Surrogate-model predictions for real and hypothetical materials (not simulated directly):

When Pr2WN4 in Fddd is calculated with ML-DFT-r2SCAN (remark: 4f levels left out), the predicted energy band gap is 1.73 eV. When amorphous Si–Nb–B–O (25.4 at.% Si, 4.9 at.% Nb, 2.6 at.% B and 67.1 at.% O) is calculated with ML-r2SCAN+rVV10 (remark: a learned potential made the glass), the formation energy E_f is -2.92 eV atom⁻¹.